## Y8Bi4Te3Se6S3 [P-3m1], neutral Se vacancy, Se-rich
ML-r2SCAN+rVV10 results
formation energy: 4.2 eV

## CoInGe [P4/nmm, tetragonal], neutral Ge vacancy defect (VGe), in the germanium-rich limit
ML-r2SCAN results
formation energy: 1.5 eV

## barium zinc tungstate [P2₁/c, monoclinic], neutral O vacancy defect (VO), in the oxygen-rich limit
ML-r2SCAN results
formation energy: 5.5 eV

## LaZr₄NiBi₃ [R3, rhombohedral], neutral Bi vacancy defect (VBi), in the bismuth-rich limit
ML-r2SCAN+rVV10 results
formation energy: 4.0 eV

## vanadium digermanide [P6₂22, hexagonal], neutral vanadium vacancy defect (Va(V)), in the vanadium-rich limit
ML-r2SCAN results
formation energy: 2.0 eV

## Ag₂Zn₃ [R3̄, rhombohedral], neutral Ag vacancy defect (VAg), in the silver-rich limit
ML-r2SCAN results
formation energy: 0.5 eV

## YSc₇B₁₆ [P6/mmm, hexagonal], neutral Sc vacancy defect (VSc), in the scandium-rich limit
ML-r2SCAN results
formation energy: 5.0 eV

## In₃ErSe₆ [F4̄3m, cubic], neutral In vacancy defect (VIn), in the indium-rich limit
ML-r2SCAN+rVV10 results
formation energy: 3.8 eV

## YGaO₃ [Pnma, orthorhombic], neutral Y vacancy defect (VY), in the yttrium-rich limit
ML-r2SCAN results
formation energy: 14.1 eV

## Ca₃Ir₂O₉ [R3̄c, rhombohedral], neutral O vacancy defect (VO), in the oxygen-rich limit
ML-r2SCAN results
formation energy: 2.1 eV

## Pt₅Al₃ [Pbam, orthorhombic], neutral Pt vacancy defect (VPt), in the platinum-rich limit
ML-r2SCAN results
formation energy: 1.1 eV

## MoY₃CuAu₃GaSi₃ [P6₃/mmc, hexagonal], neutral Cu vacancy defect (VCu), in the copper-rich limit
ML-r2SCAN results
formation energy: 1.3 eV

## Bi4ICl3 [Cmc21], neutral I vacancy, I-rich
ML-r2SCAN+rVV10 results
formation energy: 2.0 eV

## Ti₈O₁₅ [C2/m, monoclinic], neutral O vacancy defect (VO), in the oxygen-rich limit
ML-r2SCAN results
formation energy: 5.4 eV

## Sr₆Pd₂Ag [Immm, orthorhombic], neutral Sr vacancy defect (VSr), in the strontium-rich limit
ML-r2SCAN results
formation energy: 1.2 eV

## Mg₃Ge₂ [R3̄c, rhombohedral], neutral Mg vacancy defect (VMg), in the magnesium-rich limit
ML-r2SCAN results
formation energy: 1.1 eV

## PrNiGe [I41md], neutral Ni vacancy, Ni-rich
ML-r2SCAN results
formation energy: 0.8 eV

## MgBeAl₂Si₂N₆ [P2₁, monoclinic], neutral N vacancy defect (VN), in the nitrogen-rich limit
ML-r2SCAN results
formation energy: 5.7 eV

## Co₃Pt₄ [R3̄, rhombohedral], neutral Pt vacancy defect (VPt), in the platinum-rich limit
ML-r2SCAN results
formation energy: 1.4 eV

## YGeSi [Cmcm, orthorhombic], neutral Si vacancy defect (VSi), in the silicon-rich limit
ML-r2SCAN results
formation energy: 1.1 eV

## SrAg₉Bi₂ [R3̄m, rhombohedral], neutral Ag vacancy defect (VAg), in the silver-rich limit
ML-r2SCAN results
formation energy: 0.3 eV

## ZrTiSb [I4/mmm, tetragonal], neutral Zr vacancy defect (VZr), in the zirconium-rich limit
ML-r2SCAN results
formation energy: 2.7 eV

## ZrCo₁₂Te₃SeO₂₈ [P2/m, monoclinic], neutral O vacancy defect (VO), in the oxygen-rich limit
ML-r2SCAN+U results
formation energy: 1.8 eV

## MgIn₃ [Pm3̄m, cubic], neutral In vacancy defect (VIn), in the indium-rich limit
ML-r2SCAN results
formation energy: 0.2 eV

## BaGe(PO₄)₂ [C2/m, monoclinic], neutral P vacancy defect (VP), in the phosphorus-rich limit
ML-r2SCAN+U results
formation energy: 12.9 eV

## CaCoTi₂O₆ [C2/c, monoclinic], neutral O vacancy defect (VO), in the oxygen-rich limit
ML-r2SCAN+U results
formation energy: 5.9 eV

## Er₈Co₅Pd₃ [P4/mmm, tetragonal], neutral Co vacancy defect (VCo), in the cobalt-rich limit
ML-r2SCAN results
formation energy: 0.7 eV

## Mg₃SnTe₄ [P3̄m1, trigonal], neutral Mg vacancy defect (VMg), in the magnesium-rich limit
ML-r2SCAN+rVV10 results
formation energy: 1.7 eV

## CuCd₂O₃ [C2/c, monoclinic], neutral O vacancy defect (VO), in the oxygen-rich limit
ML-r2SCAN results
formation energy: 2.4 eV

## Sr₆MgZr(BO₃)₆ [R3̄, rhombohedral], neutral Zr vacancy defect (VZr), in the zirconium-rich limit
ML-r2SCAN results
formation energy: 15.5 eV

## La₈Y₄Ag₅Pt₂Au₂ [P3̄m1, trigonal], neutral La vacancy defect (VLa), in the lanthanum-rich limit
ML-r2SCAN results
formation energy: 1.7 eV

## Fe3MnN [Pm-3m], neutral Fe vacancy, Fe-rich
ML-r2SCAN results
formation energy: 0.7 eV